According to ML-r²SCAN+rVV10 and r²SCAN, In₂ZnMgTe₂ [Cm] has an infrared intensity I_IR of the strongest IR-active phonon of 248 km/mol.

At the ML-r²SCAN and HSE06 level, GdLa₁₅O₂₄ [C2] shows an infrared intensity I_IR of the strongest IR-active phonon of 4743 km/mol.

At the ML-r²SCAN+rVV10 and r²SCAN level, MgLiAs [P6₃/mmc] shows an infrared intensity I_IR of the strongest IR-active phonon of 634 km/mol.

At the ML-r²SCAN level, Ba₃As₂ (barium arsenide) [Ia3̄] shows an infrared intensity I_IR of the strongest IR-active phonon of 486 km/mol.

At the ML-r²SCAN+rVV10 and r²SCAN level, NaS (sodium disulfide) [I4/mcm] shows an infrared intensity I_IR of the strongest IR-active phonon of 180 km/mol.

At the ML-r²SCAN+U and HSE06 level, W₂VTiYO₉ [P1̄] shows an infrared intensity I_IR of the strongest IR-active phonon of 2304 km/mol.

At the ML-r²SCAN level, Dy3AsO3 [C2/m] shows an infrared intensity I_IR of the strongest IR-active phonon of 1403 km/mol.

At the ML-r²SCAN level, Cu₅Cl₄F₆ [R3̄c] shows an infrared intensity I_IR of the strongest IR-active phonon of 775 km/mol.

According to ML-r²SCAN, ZnNa₂GeS₄ [Pc] has an infrared intensity I_IR of the strongest IR-active phonon of 296 km/mol.

At the ML-r²SCAN level, TiNa₈As₄ [Fd3̄m] shows an infrared intensity I_IR of the strongest IR-active phonon of 1164 km/mol.

According to ML-r²SCAN, Rh₄ZnMn₃O₁₀ [Cm] has an infrared intensity I_IR of the strongest IR-active phonon of 1676 km/mol.

According to ML-r²SCAN, SrPaF7 [P21/m] has an infrared intensity I_IR of the strongest IR-active phonon of 520 km/mol.

At the ML-r²SCAN level, Na8TiSb4 [Fd-3m] shows an infrared intensity I_IR of the strongest IR-active phonon of 1003 km/mol.

At the ML-r²SCAN level, MoNi₆Nb₃Ca₂O₁₈ [P1̄] shows an infrared intensity I_IR of the strongest IR-active phonon of 3126 km/mol.

At the ML-r²SCAN level, W₃Al₂Se₂S₇ [Cmcm] shows an infrared intensity I_IR of the strongest IR-active phonon of 206 km/mol.

According to ML-r²SCAN, Mg₂Ag₂SiO₅ [Cc] has an infrared intensity I_IR of the strongest IR-active phonon of 764 km/mol.